Estimates, from a fitted model

# ML-estimated total thermal conductivity [W/(m K)]; ML-estimated bulk modulus [GPa]
Sm4As6O21 | 4.62 130
BaSrBiS3F | 0.78 43
Na5BeSiSnP5 | 1.78 37
SbP2H14C5O2F3 (P-1) | 1.61 12
Sr3La2P4 | 1.55 54
Cr2AsClO4 | 3.92 66
BaO3 | 1.58 60
Sr2BO7Cl | 1.29 58